Machine-learning estimates, not calculations

We ran ML-estimated HSE06 on P on Hf's site next to Si on Hf's site in monoclinic HfO2 [P21/c] and found that its binding energy for neutral defects (positive if bound) is 0.74 eV.
We ran surrogate HSE06 on Ge on Si's site next to Lu on Si's site in 4H-SiC [P63mc] (remark: shallow levels aren't counted) and found that its E(−/0) - E<sub>VBM</sub> is 0.82 eV.
We ran surrogate HSE06 on the Sn<sub>Al</sub>-Be<sub>Al</sub> associate in AlN and found that its binding energy for neutral defects (positive if bound) is 4.39 eV.
When Nb on Ga's site next to P on Ga's site in wurtzite GaN [P63mc] is calculated with ML-predicted HSE06, the binding energy for neutral defects (positive if bound) is 0.79 eV.
When Mn on Zr's site next to interstitial Mn in monoclinic ZrO2 [P21/c] is calculated with ML-HSE06, the binding energy for (Mn<sub>Zr</sub>-Mn<sub>i</sub>)<sup>+</sup> formed from Mn<sub>Zr</sub><sup>-</sup> + Mn<sub>i</sub><sup>2+</sup> (positive if bound) is 1.64 eV.
When the Y<sub>Zn</sub>-F<sub>O</sub> associate in GaInO<sub>4</sub>Zn [No. 10] (ordered alloy phase) is calculated with estimated HSE06, the binding energy for (F<sub>O</sub>-Y<sub>Zn</sub>)<sup>2+</sup> formed from F<sub>O</sub><sup>+</sup> + Y<sub>Zn</sub><sup>+</sup> (positive if bound) is -0.27 eV.
When the Fe<sub>Al</sub>-Cl<sub>O</sub> associate in α-Al<sub>2</sub>O<sub>3</sub> is calculated with estimated HSE06 (remark: shallow levels aren't counted), the E(0/+) - E<sub>VBM</sub> is 3.59 eV.
We ran ML-predicted HSE06 on the Mn<sub>i</sub>-v<sub>O</sub> associate in OZn and found that its binding energy for (v<sub>O</sub>-Mn<sub>i</sub>)<sup>3+</sup> formed from v<sub>O</sub><sup>2+</sup> + Mn<sub>i</sub><sup>+</sup> (positive if bound) is -0.07 eV.